Estimates from a network trained on simulations for possibly hypothetical materials (not simulated directly)

formula, symmetry, functional, estimated E_g [eV]
Ti(TeO4)2, R3, ML-HSE06, 3.4
Ca3OP3Ta, Pnma, ML-HSE06, 2.0
CeN2PaSe, I4mm, ML-HSE06, 1.7
BeCdO8Se2, P-4, ML-HSE06, 5.2
CrNi3O4, Cmmm, ML-GW (G₀W₀@r²SCAN), 2.3
AcLa3Mg2O12Sn2, P63mc, ML-GW (G₀W₀@r²SCAN), 5.8
Ag5Al25Se39Te, P1, ML-HSE06, 2.6
AlHg3Ir2O9, P63/mmc, ML-HSE06, 0.0